{"compound": "cubic SrTiO3(100) on a cubic BaSnO3(100) substrate", "method": "ML-r²SCAN+rVV10 with HSE06 band edges", "VBO (film relative to the substrate) [eV]": 0.42}
{"compound": "InSeTeY", "space_group": "R3m, #160", "method": "ML-r²SCAN+rVV10", "remark": "without LO-TO splitting", "ω_max(Γ) [cm-1]": 182}
{"compound": "FeLaS3", "space_group": "R-3c, #167", "method": "ML-HSE", "electronic dielectric constant": 10.9}
{"compound": "Ti", "space_group": "P63/mmc, #194", "system": "Si as a dilute alloying solute", "method": "ML-r²SCAN", "ΔH_sol (elemental solute reference) [eV]": -1.37}
{"compound": "P63/mmc GaSe(0001) on R-3m Ba3P2O8(0001)", "method": "ML-r²SCAN+rVV10 with HSE06 band edges", "VBO (film relative to the substrate) [eV]": 0.18}
{"compound": "amorphous W-Nb-Cr (7 at.% Nb and 6 at.% Cr, balance W)", "method": "ML-r²SCAN", "remark": "a learned potential made the glass", "formation energy E_f [eV/atom]": 0.40}
{"compound": "MnRu4Th", "space_group": "P-1, #2", "system": "(10-3)-oriented surface", "method": "ML-r²SCAN", "work function φ [eV]": 3.98}
{"compound": "Ru(10-10)/single-layer α-In2Se3 (tetrahedral In down) contact", "method": "ML-r²SCAN+rVV10", "unrelaxed work of separation W_sep [J/m2]": 4.29}
{"compound": "amorphous S-In-Ge-As (22 at.% In, 11 at.% Ge and 6 at.% As, balance S)", "method": "ML-r²SCAN+rVV10", "remark": "a learned potential made the glass", "elastic modulus [GPa]": 29.4}
{"compound": "TiAl2/ZnSe(001)", "method": "ML-r²SCAN", "interfacial energy σ [J/m2]": 0.68}
{"compound": "In3La4Sc", "space_group": "I4/mmm, #139", "system": "(112)-oriented surface", "method": "ML-r²SCAN", "work function φ [eV]": 3.06}
{"compound": "CsK7Rb8Se2Te14Th4", "space_group": "C2/m, #12", "method": "ML-r²SCAN+rVV10", "predicted band gap [eV]": 1.94}
{"compound": "GeP4SnZn2", "space_group": "I-4, #82", "system": "vacancy on the P sublattice (V_P)", "method": "ML-DD-RSH-CAM", "remark": "further charges may be stable", "(0/−1) CTL above the VBM [eV]": 0.98}
{"compound": "Y(0001)/single-layer phosphorene contact", "method": "ML-r²SCAN+rVV10", "unrelaxed work of separation W_sep [J/m2]": 3.87}
{"compound": "NaNbO3–AgTaxSb1−xO3 (x = 0.25) heterointerface on a (001) PbSn0.5Ti0.5O3 substrate", "method": "an ML model of a dielectric-dependent hybrid+SOC", "remark": "this method failed a lab check", "CBO (second layer relative to the first layer) [eV]": -0.66}
{"compound": "tetragonal BaNi2P4", "method": "ML-r²SCAN", "predicted band gap [eV]": 0.00}